# Machine-learning estimates for materials that may not exist

With ML-r2SCAN+rVV10 with HSE06 band edges, we obtain for the TiN (001)–LiGaO2 (100) interface an n-type Schottky barrier height of 1.07 eV. With ML-r2SCAN+rVV10 with HSE06 band edges, we obtain for the Co (0001)–α-cristobalite-structured SiO2 (101) interface an n-type Schottky barrier height of 3.91 eV.